Estimates from a network trained on simulations:

With ML-r2SCAN+rVV10, we obtain for La1 Pt1 Y2 [Cmmm, No. 65] a hyperbolic bandwidth of 0.000 eV.
With ML-DFT-r2SCAN, we obtain for Au2 Cu2 Ti1 [P2₁/m, No. 11] a hyperbolic bandwidth of 0.000 eV.
Calculations on Ni9 S1 Sb2 [P4/mmm, No. 123] with ML-DFT-r2SCAN yield a hyperbolic bandwidth of 0.000 eV.
With ML-DFT-r2SCAN, we obtain for Al2 Pd1 Pt9 [P4/mmm, No. 123] a hyperbolic bandwidth of 0.000 eV.
Calculations on CeIr2Ga [R-3m] with ML-DFT-r2SCAN yield a hyperbolic bandwidth of 0.000 eV.
Calculations on Ga2 In5 [C2/c, No. 15] with ML-DFT-r2SCAN yield a hyperbolic bandwidth of 0.000 eV.
Calculations on Zr2TaPdN [P4/mmm] with ML-DFT-r2SCAN yield a hyperbolic bandwidth of 0.000 eV.
With ML-DFT-r2SCAN, we obtain for AuAlGa [P4/nmm] a hyperbolic bandwidth of 0.000 eV.
With ML-DFT-r2SCAN, we obtain for Au4 La1 Pd1 [P-6m2, No. 187] a hyperbolic bandwidth of 0.000 eV.
With ML-DFT-r2SCAN, we obtain for La1 Rh9 Sr2 [R-3m, No. 166] a hyperbolic bandwidth of 0.000 eV.
With ML-DFT-r2SCAN, we obtain for Mo4 Nb4 Rh3 [C2/m, No. 12] a hyperbolic bandwidth of 0.000 eV.
Calculations on Ca2 Ge1 Sn1 [Amm2, No. 38] with ML-DFT-r2SCAN yield a hyperbolic bandwidth of 0.015 eV.
Calculations on In1 Rh3 Zn2 [P4/mmm, No. 123] with ML-DFT-r2SCAN yield a hyperbolic bandwidth of 0.000 eV.
With ML-r2SCAN+rVV10, we obtain for Bi3 Sc22 Se14 Si6 [C2/m, No. 12] a hyperbolic bandwidth of 0.000 eV.
With ML-DFT-r2SCAN, we obtain for Al1 Ba4 Cu3 [Pmm2, No. 25] a hyperbolic bandwidth of 0.000 eV.
Calculations on La2 Ni4 S1 Sb3 Sr2 [R3m, No. 160] with ML-DFT-r2SCAN yield a hyperbolic bandwidth of 0.023 eV.